intermetallic VMnNi4 (P-6m2) | ML-r2SCAN | plasma frequency: 3.1 eV
Lu2P6Pd18C3N3O9 (P4_2/nnm) | ML-r2SCAN | plasma frequency: 2.6 eV
Ca3Bi2Sb (calcium bismuth antimonide) (I4_1/amd) | ML-r2SCAN+rVV10 | plasma frequency: 4.0 eV
intermetallic Zr2NiIr4Ga3 (P-4m2) | ML-r2SCAN | plasma frequency: 2.9 eV
intermetallic Hf6Sc8Co3Ir (R-3m) | ML-r2SCAN | plasma frequency: 1.8 eV
intermetallic Sr2CaZn9 (R-3m) | ML-r2SCAN | plasma frequency: 4.8 eV
AuSb (gold antimonide) (P6_3/mmc) | ML-r2SCAN | plasma frequency: 7.9 eV
Hf3Co4Pd2In3 (I4/mmm) | ML-r2SCAN | plasma frequency: 2.9 eV
intermetallic La2Rh4Zn3 (R-3m) | ML-r2SCAN | plasma frequency: 3.2 eV
intermetallic Sc3Os (Pnma) | ML-r2SCAN | plasma frequency: 1.7 eV
Ba2InTeS5 (Cmc2_1) | ML-r2SCAN+rVV10 | plasma frequency: 2.0 eV
Sr3Ba3Ru4O14 (strontium barium ruthenium oxide) (P1) | ML-r2SCAN | plasma frequency: 1.3 eV
Ir2Cu4P3 (iridium copper phosphide) (P-3m1) | ML-r2SCAN | plasma frequency: 4.4 eV
Y6Mg4ZnGa6Rh2 (C2/m) | ML-r2SCAN, from the Fermi surface | mean plasma frequency: 2.5 eV
intermetallic Hf2NiAl3 (P6_3/mmc) | ML-r2SCAN | plasma frequency: 3.2 eV
intermetallic Ba3Rh (C2/m) | ML-r2SCAN, from the Fermi surface | mean plasma frequency: 2.2 eV
intermetallic La4Al5Pd2 (I4/mmm) | ML-r2SCAN | plasma frequency: 2.6 eV
La2PN4 (Pnma) | ML-r2SCAN | plasma frequency: 1.5 eV
intermetallic Mg4PdAu5 (P4/mmm) | ML-r2SCAN | plasma frequency: 7.2 eV
SrCa2Ag3 (P4/mmm) | ML-r2SCAN | plasma frequency: 5.5 eV
AlCr2CuSi5 (aluminum chromium copper silicide) (C2) | ML-r2SCAN | plasma frequency: 1.5 eV
Hf2ScCu2PoPt2 (Cmcm) | ML-r2SCAN | plasma frequency: 3.1 eV
intermetallic BiIn2SnZr4 (P2/m) | ML-r2SCAN+rVV10 | plasma frequency: 3.5 eV
Sr3Si3Ge2P (R-3m) | ML-r2SCAN | plasma frequency: 3.1 eV
Sr8In2Si (strontium indium silicide) (Cm) | ML-r2SCAN | plasma frequency: 1.1 eV
Rh3InSnSe2 (R-3m) | ML-r2SCAN | plasma energy in r2SCAN: 1.7 eV
intermetallic NiCuIn4 (P-43m) | ML-r2SCAN | plasma frequency: 7.2 eV
intermetallic CaLaMg28Ni2 (Ama2) | ML-r2SCAN | plasma frequency: 3.1 eV
S3Pd2As4 (C2/m) | ML-r2SCAN+rVV10 | plasma frequency: 2.8 eV
Ba2Zn4CrSi3 (barium zinc chromium silicide) (P4mm) | ML-r2SCAN | plasma frequency: 2.9 eV
ordered Mg3In0.5Ga1.5 (P2_1/m) | ML-r2SCAN | plasma frequency: 6.1 eV
Zr3NiSb3Si2 (P-62m) | ML-r2SCAN | plasma frequency: 3.0 eV